Neural-network predictions for known or invented materials (not first-principles results):

ML-r2SCAN with HSE06 band edges run on interface between RhSn2 and CdZnTe2(001) (remark: this method failed a lab check) finished: electron Schottky barrier = 0.70 eV